Estimates, from a fitted model

Columns: ML-estimated bandgap [eV]; ML-estimated Young's modulus E [GPa]; ML-estimated shear modulus [GPa]; ML-estimated room-temperature thermal conductivity [W/(cm K)]
Cd$_2$CoAgSe$_4$ is 1.2, 40.0, 14.2, 0.010
Br$_3$Ca$_4$P$_2$ is 2.3, 57, 23.0, 0.018
Ga$_{0.05}$Si$_{2.95}$N$_4$ is 5.0, 334, 129, 0.50
Ti$_{0.03}$Cr$_{0.97}$PS$_4$ is 1.4, 47.5, 19.2, 0.046
SnS$_{0.08}$O$_{1.92}$ is 3.7, 243, 95, 0.39
Al$_4$C$_{2.8}$S$_{0.2}$ is 2.3, 250, 102, 0.12
InP$_{0.6}$N$_{0.4}$ is 0.71, 102, 40.7, 0.18
In$_{0.6}$Ga$_{0.4}$Sb is 0.33, 64, 25.6, 0.061
KBC$_2$S$_2$F$_{10}$ is 6.3, 11.6, 4.72, 0.011
BaLaBe2P3 is 0.79, 103, 42.6, 0.023
Tl$_2$In$_{1.94}$Ga$_{0.06}$SeS$_3$ [C2/c] is 2.3, 33.1, 13.0, 0.0065
Ag$_{0.99}$Cu$_{0.01}$Hg$_2$AlTe$_4$ is 0.70, 41.4, 15.8, 0.0071
Pb$_{1.4}$Ba$_{0.6}$WO$_5$ is 3.8, 60, 23.1, 0.012
YbP$_3$H$_6$S$_6$ is 2.3, 24.6, 9.4, 0.021
Mg$_2$Si$_2$Ir$_3$P$_6$O$_{27}$ is 2.7, 122, 49.3, 0.030
Bi$_{0.4}$Fe$_{0.6}$F$_3$ is 3.4, 47.4, 21.2, 0.018
SrAl$_2$PbSe$_6$ is 2.1, 45.0, 17.4, 0.0051
BaHo$_{0.02}$Y$_{1.98}$Te$_4$ is 1.5, 53, 21.3, 0.011
La$_5$As$_2$Se$_9$Cl$_3$ is 2.0, 59, 23.3, 0.008
LiAg3ZrSe4 is 1.9, 32.8, 12.1, 0.0058
BaSr(WO$_4$)$_2$ is 4.8, 81, 32.0, 0.026
SrTm$_2$Ti$_3$O$_{10}$ is 3.4, 245, 95, 0.016
Cd$_{0.81}$Hg$_{0.19}$Te is 0.8, 38.9, 14.5, 0.012
Sr$_{0.01}$Si$_{0.99}$O$_2$ is 8.8, 92, 44.5, 0.059
SnGeTe is 0.43, 44.2, 17.5, 0.043
Ga$_{0.9}$Hg$_{0.1}$Sb$_{0.98}$Te$_{0.02}$ is 0.56, 72, 29.4, 0.049
SiPPd [Cc] is 0.9, 158, 61, 0.10
BaZr$_{0.2}$Sn$_{0.8}$O$_3$ is 4.0, 235, 95, 0.044
MgEr1.04Ho0.96Se4 is 2.4, 58, 22.1, 0.019
EuZn$_3$P$_3$ is 1.1, 105, 42.9, 0.031
Na$_2$Mo$_3$Se$_4$ is 1.2, 45.2, 17.9, 0.019
CdSe$_{0.98}$S$_{0.02}$ is 1.7, 42.7, 15.6, 0.053